# Estimates from a network trained on simulations for materials that may not exist (not simulated directly)

According to ML-r²SCAN+rVV10, the PtSn (10-10) [P6_3/mmc]/NbAs (001) [I4_1md] interface (remark: this method failed a lab check) has a work of separation of 3.1 J/m². At the ML-r²SCAN+rVV10 level, the La2Si2O7 (011) [P2_1/c]/AlSb (110) [F-43m] interface (remark: this method failed a lab check) shows a work of separation of 0.8 J/m². At the ML-r²SCAN+rVV10 level, the Mg (10-10) [P6_3/mmc]/CaF2 (111) [Fm-3m] interface, fit 2 (remark: this method failed a lab check) shows a work of separation of 0.4 J/m². At the ML-r²SCAN+rVV10 level, the Cu3Al (001) [Pmmn]/Ni3P (110) [I-4] interface (remark: this method failed a lab check) shows a work of separation of 2.8 J/m².